Surrogate-model predictions

Crystal, Functional, Remark, Result
Fm-3m GdSb(100) on Imm2 Cu2GeTe3(010), ML-r2SCAN+rVV10, -, work of separation (WoS) 0.8 J m-2
CsPbF3(110) on tetragonal PbTiO3(100), ML-r2SCAN+rVV10, -, work of separation (WoS) 1.3 J m-2
Fm-3m Al(111) on C2/c Cu6Sn5(100), ML-r2SCAN+rVV10, -, work of separation (WoS) 1.6 J m-2
R-3m CdCl2(0001) on C2/m MgMoO4(110), ML-r2SCAN+rVV10, -, work of separation (WoS) 0.2 J m-2
PdCu3(111) on Ba5Nb4O15(0001), ML-r2SCAN+rVV10, this method failed a lab check: work of separation, work of separation (WoS) 0.7 J m-2
Ni3P(100) on PbS(100), ML-r2SCAN+rVV10, this method failed a lab check: work of separation, work of separation (WoS) 1.6 J m-2
ZrB12(110) on AlInAs2(100) [zincblende (110)], ML-r2SCAN+rVV10, this method failed a lab check: work of separation, work of separation (WoS) 2 J m-2
La(111) deposited on ReB2(10−10), ML-r2SCAN+rVV10, "this method has passed no lab check, and failed one on pairs that react", interfacial cleavage energy 3.5 J m-2
Al(001) deposited on V-terminated VB2(0001), ML-r2SCAN+rVV10, "this method has passed no lab check, and failed one on pairs that react", interfacial cleavage energy 4.3 J m-2
Au(110) on LaGa2(10-11), ML-r2SCAN+rVV10, -, work of separation (WoS) 2.6 J m-2
P-3m1 PdTe2(0001) on Pm-3m BaNbO3(100), ML-r2SCAN+rVV10, -, work of separation (WoS) 1.2 J m-2
La(001) on Ta2Si(101) (CuAl2 structure), ML-r2SCAN+rVV10, "this method has passed no lab check, and failed one on pairs that react", interfacial cleavage energy 2.6 J m-2
LaS(100) on Hf2Ge(211), ML-r2SCAN+rVV10, -, work of separation (WoS) 1.5 J m-2
KI(100) on GaAs(100), ML-r2SCAN+rVV10, -, work of separation (WoS) 0.3 J m-2
Ru(0001) deposited on Ti-terminated Ti2SnC(0001), ML-r2SCAN+rVV10, "this method has passed no lab check, and failed one on pairs that react", interfacial cleavage energy 5.6 J m-2
SrHBr(001) on Li2CeN2(0001), ML-r2SCAN+rVV10, -, work of separation (WoS) 0.3 J m-2
Fm-3m ZrN(100) on Pm-3m MgPd(110), ML-r2SCAN+rVV10, -, work of separation (WoS) 1.8 J m-2
Fm-3m CoSi2(110) on P-3m1 ZrSe2(0001), ML-r2SCAN+rVV10, this method failed a lab check: work of separation, work of separation (WoS) 0.6 J m-2
V8N(100) on Pt(110), ML-r2SCAN+rVV10, -, work of separation (WoS) 5.9 J m-2
I4/mmm CaO2(001) on I4/mcm KInTe2(110), ML-r2SCAN+rVV10, -, work of separation (WoS) 0.5 J m-2
TiTe2(0001) on NbB(001), ML-r2SCAN+rVV10, -, work of separation (WoS) 1.4 J m-2
CrO2(110) on Al(110), ML-r2SCAN+rVV10, -, work of separation (WoS) 3.2 J m-2
Co(0001) on LaB6(111) (calcium hexaboride structure), ML-r2SCAN+rVV10, "this method has passed no lab check, and failed one on pairs that react", interfacial cleavage energy 2.7 J m-2
Pt2Si3(10-10) on TaIrTe4(001), ML-r2SCAN+rVV10, -, work of separation (WoS) 0.7 J m-2